ML estimates for known or invented materials.

compound, space group, system, functional, surface energy [J/m²]
Ca2Zn4In3Al, P-4m2, (112) surface, ML-PBEsol, 0.8
trigonal Cs₇Pd₃ (213̄2), #164, -, ML-PBEsol, 0.1
Nb8Zn, I4/mmm, (210) surface, ML-r2SCAN, 2.3
Li4CuH4, I4/m, (321) surface, ML-PBEsol, 0.5
monoclinic ZnMo₂O₈ (111̄), #12, -, ML-r2SCAN+U+rVV10, 0.3
Be2(BO3)(OH), P21/c, (001) surface, ML-r2SCAN, 0.7
YbHg3, C2/m, (111) surface, ML-r2SCAN, 0.6
monoclinic Cu₂HgGeSeS₃ (010), #8, -, ML-r2SCAN, 0.5